# Approximate values from a learned model for real and hypothetical materials (not calculations)

According to ML-r2SCAN+rVV10, amorphous silicon gallium titanium aluminum oxide (Si<sub>0.54</sub>Ga<sub>0.24</sub>Ti<sub>0.17</sub>Al<sub>0.05</sub>O<sub>1.855</sub>) (remark: a learned potential made the glass) has an elastic modulus (E) of 69 GPa.
According to ML-DFT (r2SCAN), Ni<sub>3</sub>Y<sub>4</sub>F<sub>18</sub> in I-43m, #217 has a predicted bandgap energy of 3.5 eV.
At the ML-r2SCAN+rVV10 level, Au<sub>2</sub>La<sub>3</sub>Sb<sub>3</sub> in P6<sub>3</sub>/mmc, #194 shows a bulk modulus B<sub>0</sub> of 73 GPa.
According to ML-hybrid DFT (HSE06), Ba<sub>4</sub>Zn<sub>3</sub>Ag<sub>2</sub>As<sub>8</sub>Pt<sub>3</sub> in P2<sub>1</sub>/m, #11 has a predicted bandgap energy of 0.0 eV.
According to an ML model of the study of adsorption in HSE06+D4 (starting from r2SCAN's structures), the (011) surface of Sb2Se3 in Pnma has a ΔE_S* (HSE06+D4) of 0.6 eV.
According to ML-hybrid DFT (HSE06), amorphous magnesium lanthanum silicon oxide (Mg<sub>0.47</sub>La<sub>0.37</sub>Si<sub>0.16</sub>O<sub>1.345</sub>) (remark: a learned potential made the glass) has a predicted band gap (tail states included) of 5.0 eV.
According to ML-r2SCAN with HSE06 band edges, TaSn2 on Si(001) (remark: this method failed a lab check) has an n-SBH of 0.5 eV.
At the ML-HSE06 + spin-orbit coupling level, In0.5625Al0.1875Ga0.25As0.625P0.375/In0.875Al0.125As0.125P0.875 on GaSb(001) (remark: this method failed a lab check) shows a valence band offset of the first layer with respect to the second layer of 0.2 eV.